{"formula": "PdS2 monolayer/Sb (01-12) interface", "xc": "ML-r2SCAN+rVV10 with HSE06 band edges", "remark": "this method failed a lab check", "φ_Bn [eV]": 0.5}
{"formula": "PtSbSe", "sg": "P213", "xc": "ML-r2SCAN", "shear modulus G [GPa]": 41}